Task: estimate the ML-DFT (r2SCAN) result for PbAl5 in P4/m.
Answer: estimated band-gap energy 0.0 eV

Q: What does ML-DFT (r2SCAN) give for FeBi15Te7O45 in C2/m, #12?
A: The estimated band-gap energy is 1.8 eV.

Q: What does ML-r2SCAN+rVV10 give for BiLiI in P-3m1, #164?
A: The estimated band-gap energy is 0.2 eV.

Task: estimate the ML-r2SCAN+rVV10 result for C6H8CdI2N4 in C2/c, #15.
Answer: estimated band-gap energy 3.7 eV